| compound | symmetry | system | method | remark | result |
|---|---|---|---|---|---|
| Tb3Au3P4 | I-43d | at 300 K | ML-r²SCAN | - | isotope-pure lattice thermal conductivity (LTC) 1.3 W/(m K) |
| Co3Ru/amorphous ZrO2 stack | - | - | ML-r²SCAN | a learned potential made the glass; this method failed a lab check | effective work function of the metal on the dielectric 4.4 eV |
| Si(110) covered by BeSe(100), lattice match 3 | - | - | ML-r2SCAN+rVV10 with HSE06 band edges | - | valence band discontinuity ΔEv (positive if higher in the film) -1.2 eV |
| MnOsRh2 | Fm-3m, no. 225 | Os–Mn antisite pair, charge: 0 | ML-r²SCAN | - | energy required to interchange two atoms on nearby lattice sites 0.2 eV |
| Fe2Si7 | Pbam, no. 55 | Si–Fe antisite pair, charge: 0 | ML-r²SCAN | - | energy required to interchange two atoms on nearby lattice sites 2.9 eV |
| Ag2S4SiZn | I-42m, no. 121 | - | ML-r²SCAN | - | direction-averaged phonon thermal conductivity of the isotopically pure crystal at 300 K from the Boltzmann transport equation with r2SCAN 1.2 W/(m K) |
| Mg2O31SrW14 | R3, no. 146 | - | ML-r²SCAN | - | shear modulus μ 61 GPa |
| Ca2GaIr3Mo8Si19 | P3m1, no. 156 | - | ML-r²SCAN | - | E_f -0.4 eV/atom |